Surrogate-model predictions

* Im-3m Li(110) on Im-3m V(111): ML-r2SCAN+rVV10 work of separation 2 J/m²
* Pn-3m SiC2N4(100) on Imm2 SrSi6N8(100): ML-r2SCAN+rVV10 work of separation 1.8 J/m²
* Nb₂C(100) (Pnma)/HfO₂(100) (Pca2₁) junction: ML-r2SCAN+rVV10 (remark: this method failed a lab check: work of separation) work of separation 2.2 J/m²
* Pnma Ni2Ge(001) on R-3m YOF(01-12): ML-r2SCAN+rVV10 (remark: this method failed a lab check: work of separation) work of separation 1.2 J/m²
* MgCu₂(111) (Fd3̄m)/WS₂(0001) (P6₃/mmc) junction: ML-r2SCAN+rVV10 (remark: this method failed a lab check: work of separation) work of separation 0.8 J/m²
* RuAl(100) (Pm3̄m)/CuAu(101) (P4/mmm) junction: ML-r2SCAN+rVV10 work of separation 3.5 J/m²
* P63/mmc Cr2AlC(0001) on P2/c ScNbO4(110): ML-r2SCAN+rVV10 (remark: this method failed a lab check: work of separation) work of separation 2 J/m²
* Pd₂Si(0001) (P6̄2m)/TaIrTe₄(001) (Pmn2₁) junction: ML-r2SCAN+rVV10 work of separation 1.2 J/m²
* ScGe₂(010) (Cmcm)/AlB₂(101̄1) (P6/mmm) junction: ML-r2SCAN+rVV10 work of separation 2.2 J/m²
* P4/mmm NbIr(101) on Fd-3m MgAl2O4(111): ML-r2SCAN+rVV10 (remark: this method failed a lab check: work of separation) work of separation 3 J/m²
* TiAlN₂(001) (P4/mmm) [rock salt (100)]/SrSe(100) (Fm3̄m) junction: ML-r2SCAN+rVV10 (remark: this method failed a lab check: work of separation) work of separation 0.7 J/m²
* Rb₂PtS₂(001) (Immm)/CdSe(112̄0) (P6₃mc) junction: ML-r2SCAN+rVV10 work of separation 0.3 J/m²